# Predictions of a model fitted to DFT for real and hypothetical materials

We ran ML-r2SCAN+rVV10 on C$_{12}$H$_{10}$BiCl$_{3}$N$_{2}$ (#2) and found that its effective mass of holes is 4.8 m_e. When a Gd dopant on a Na site in NaErO$_{2}$ (#15) is calculated with ML-r2SCAN with HSE06 band edges (remark: further charges may be stable; 4f levels left out), the E(+/0) - E$_{VBM}$ is 5.62 eV. We ran ML-r2SCAN, quasi-harmonic to first order on Y$_{2}$NS (#166) and found that its direction-averaged linear expansion coefficient α$_{L}$(300 K) computed with the r2SCAN functional is 9.2 ×10⁻⁶ K⁻¹. We ran ML-r2SCAN with HSE06's shift on a-Al$_{0.84}$Hf$_{0.16}$O$_{0.65}$N$_{0.62}$ (remark: a learned potential made the glass; this method failed a lab check) and found that its predicted optical band gap (Tauc) is 4.11 eV. We ran ML-r2SCAN+rVV10 on the interface between CuZn (110) and zinc blende-structured SiC (110) (remark: this method failed a lab check) and found that its interface separation energy is 2.50 J/m^2. We ran ML-HSE06 on a-S$_{76}$Ge$_{18}$Si$_{6}$ (remark: a learned potential made the glass) and found that its predicted band gap excluding tail states is 3.24 eV. We ran ML-r2SCAN on a (010)-oriented surface of ordered Sc$_{0.25}$Ga$_{0.75}$N (#8) (from the bulk band edges) and found that its ionization potential is 5.25 eV. We ran ML-r2SCAN on the Te–Y antisite pair in Y$_{5}$P$_{4}$Te (#71) (charge: 0) and found that its ΔE for site exchange of a nearby atom pair is 7.36 eV. When a film of ScO$_{1.29}$N$_{0.14}$ on GaN is calculated with ML-r2SCAN with hybrid band edges (remark: a learned potential made the glass; this method failed a lab check), the electron injection barrier is 1.50 eV. When a neutral vacancy on the Mg sublattice in MgIn$_{3}$SnP$_{5}$ (#1) (Mg-rich chemical potentials) is calculated with ML-r2SCAN+rVV10, the ΔE$_{f}$ is 4.56 eV. We ran ML-r2SCAN on the (0001) surface of Mg6SnSbPd2Ru (P3) and found that its E$_{vac}$ − E$_{F}$ is 3.73 eV. When a (0001)-oriented surface of YZrONS (#164) (from the bulk band edges) is calculated with ML-r2SCAN, the ionization potential is 6.27 eV. We ran an ML model of the study of adsorption in HSE06+D4 (starting from r2SCAN's structures) on a (010)-oriented surface of KHC$_{3}$O$_{2}$ (#30) and found that its HSE06+D4 adsorption energy of hydrogen is 0.80 eV. When LaAg$_{7}$Al$_{5}$ (#44) is calculated with ML-r2SCAN, the unscreened plasma frequency is 4.04 eV. When Pr(NH2MnO3)3·2H2O (P-1) is calculated with ML-r2SCAN+rVV10, the effective mass of holes is 12.3 m_e. When a Li dopant on a Cd site in ordered Mg$_{0.25}$Hg$_{0.25}$Cd$_{0.5}$Se (#121) is calculated with ML-r2SCAN+rVV10 with HSE06 band edges (remark: further charges may be stable), the E(0/-) - E$_{VBM}$ is 0.17 eV. We ran ML-r2SCAN with HSE06 band edges on a Cr dopant on a Te site in Ir$_{2}$HgSiTe$_{2}$S$_{2}$ (#5) (remark: further charges may be stable) and found that its E(0/-) - E$_{VBM}$ is 0.47 eV. When Mg$_{14}$HgNiO$_{16}$ (#47) is calculated with ML-r2SCAN+U and HSE06, the optical permittivity ε$_{opt}$ is 3.35. When CsBiMgSe3 (Cmcm) is calculated with ML-r2SCAN and HSE06, the optical permittivity ε$_{opt}$ is 6.58. When a (111)-oriented surface of BaZn (#221) is calculated with ML-RPBE, the OH adsorption energy using the revised PBE functional of Hammer, Hansen and Nørskov is -1.49 eV. We ran ML-r2SCAN on TaNb$_{8}$FeIr$_{6}$ (#38) and found that its unscreened plasma frequency is 3.34 eV. We ran ML-r2SCAN on Mn on Y's site in Y2O3 (Ia-3) (remark: further charges may be stable) and found that its E(+/0) - E$_{VBM}$ is 2.02 eV. When GaAs (100) contacted by Mo$_{3}$Ga is calculated with ML-r2SCAN, the interface energy E$_{int}$ is 1.48 J/m^2. When Hf$_{2}$NbAu (#123) is calculated with ML-r2SCAN, the unscreened plasma frequency is 5.13 eV.